GeSi2O6 (C2/c, no. 15), Cl_O center
functional: ML-DFT-HSE06
remark: further charges may be stable
ε(0/−1) − E_v: 4.55 eV

NbV3O8 (niobium vanadium oxide) (Immm, no. 71), O_i center
functional: ML-r2SCAN with HSE06 band edges
remark: further charges may be stable
ε(0/−1) − E_v: 1.11 eV

ordered InAs0.75P0.25 (Pmm2, no. 25), Ag_In center
functional: ML-DD-RSH-CAM
remark: further charges may be stable
ε(0/−1) − E_v: 0.12 eV

SrAl2SiS6 (C2/c, no. 15), Si_Sr center
functional: ML-r2SCAN with HSE06 band edges
remark: further charges may be stable
ε(0/−1) − E_v: 3.15 eV

Cd3TeS2 (Cc, no. 9), Cl_S center
functional: ML-r2SCAN+rVV10 with HSE06 band edges
remark: further charges may be stable
ε(0/−1) − E_v: 1.89 eV

Y3TaO7 (yttrium tantalum oxide) (C222_1, no. 20), vanadium-on-tantalum substitution
functional: ML-DFT-HSE06
remark: further charges may be stable
ε(0/−1) − E_v: 2.34 eV

Sr2LaLi5S6 (strontium lanthanum lithium sulfide) (C2/m, no. 12), Li_Sr center
functional: ML-r2SCAN with HSE06 band edges
remark: further charges may be stable
ε(0/−1) − E_v: 0.76 eV

α-BaCu4S3, P_S center
functional: ML-DFT-HSE06
remark: further charges may be stable
ε(0/−1) − E_v: 0.06 eV